Crystal  Symmetry  System  Method  Remark  Result
YbGe2  P6/mmm  -  ML-DFT-r2SCAN  -  rigidity modulus 23.7 GPa
Pd4Au3  Immm  (110)-oriented surface  ML-DFT-r2SCAN  -  E_surf 1.34 J m-2
Fe2NF3  P21/c  -  ML-r2SCAN+U and HSE06  -  static dielectric constant κ 10.3
amorphous Si0.87Mg0.13O1.71N0.11  -  -  ML-DFT-HSE06  a learned potential made the glass  estimated band gap Eg including band-tail states 5.19 eV
FrMgP  P4/nmm  -  ML-r2SCAN+rVV10  -  hole mass 0.93 m0
CoPt2O6  P4_2/mnm  -  ML-DFT-r2SCAN  -  estimated energy gap 0.00 eV
amorphous TiO2-HfO2-MgO (molar ratio 81:12:7)  -  -  ML-r2SCAN+rVV10  a learned potential made the glass  formation energy -3.35 eV atom⁻¹
NiPtCaCr  F-43m  -  ML-DFT-r2SCAN  -  ωp 3.38 eV
Ba6PdGeBi  P-6  -  ML-DFT-r2SCAN  -  estimated energy gap 0.00 eV
1L-PdS2 on an IrTe2 electrode  -  -  ML-r2SCAN+rVV10 with HSE06 band edges  this method failed a lab check  electron barrier height 0.95 eV
Sc3MgCu4  R-3m  -  ML-DFT-r2SCAN  -  bulk modulus 91 GPa
Ba2Mg2CuP3  P6_3/mmc  300 K  ML-DFT-r2SCAN  -  lattice thermal conductivity without isotope scattering 3.23 W/m·K
Na6SiO4(SO4)  I41/amd  -  ML-HSE06 + spin-orbit coupling  -  conduction-band effective mass 0.53 m0
Y3As2  Pnma  -  ML-r2SCAN+rVV10  -  ωp 1.73 eV
amorphous Se29Sb27Te24Al20  -  -  ML-r2SCAN+rVV10  a learned potential made the glass  elastic modulus (E) 26.5 GPa
Fm-3m ZrO2(111) on I4/mmm SrO2(001)  -  -  ML-r2SCAN+rVV10  this method failed a lab check  interfacial work of separation 0.72 J m-2
amorphous SiO2/HfO2 with an oxide layer of 50% Tb and 50% W  -  -  ML-DFT-r2SCAN  a learned potential made the glass; this method failed a lab check; the HfO2 is largely crystalline  ΔVth -0.229 V
orthorhombic Sr3GeO(100) on tetragonal NiSi3P4(101)  -  -  ML-r2SCAN+rVV10  this method failed a lab check  interfacial work of separation 1.65 J m-2
Sc8InSn7Pd48  Pm  -  ML-DFT-r2SCAN  -  formation enthalpy -0.67 eV atom⁻¹
RuPd on amorphous HfO2  -  -  ML-DFT-r2SCAN  a learned potential made the glass; this method failed a lab check  effective metal work function 4.63 eV
Ti2WO7  P-1  -  ML-DFT-r2SCAN  -  bulk modulus 141 GPa
amorphous Te47B43Se10  -  -  ML-r2SCAN+rVV10  a learned potential made the glass  density 4.75 g/cc
SnTaF7  P21/m  -  ML-DFT-r2SCAN  -  hole mass 3.4 m0
MnGa2Se2O2  Cmce  -  ML-DFT-r2SCAN  -  estimated energy gap 1.42 eV
Ta2ZnRh5  Pbam  (031) surface  ML-DFT-r2SCAN  -  E_surf 2.44 J m-2
1L-ZrS2 on an Ag(100) electrode  -  -  ML-r2SCAN+rVV10 with HSE06 band edges  this method failed a lab check  electron barrier height 0.31 eV
LiAg3Si2Se6  Immm  -  ML-r2SCAN+rVV10  -  rigidity modulus 14.2 GPa
Y4AlTe3  Pm-3m  (100)-oriented surface  ML-RPBE  -  ΔE_H (RPBE) -0.17 eV
PaS  P-6m2  (11-22)-oriented surface  ML-DFT-r2SCAN  -  work function 2.92 eV
LaSc2Ir2  I4/mmm  -  ML-DFT-r2SCAN  -  ωp 3.57 eV
CdInAsTe  R3m  As_{Te} defect  ML-DD-RSH-CAM  further charges may be stable  acceptor ionization energy (1−/0) 0.03 eV
Y2ScGe2  P4/mbm  -  ML-DFT-r2SCAN  -  formation enthalpy -0.92 eV atom⁻¹